Approximate values from a learned model for possibly hypothetical materials (not simulated directly):

Task: estimate the ML-r2SCAN meta-GGA result for HfPdO3 (P63/mmc).
Answer: distance to the next valence band 0.006 eV

Q: What does ML-r2SCAN meta-GGA give for NdSn2Si2 (001) (I4/mmm, tetragonal)?
A: The tensile surface stress averaged over directions is 1.31 N/m.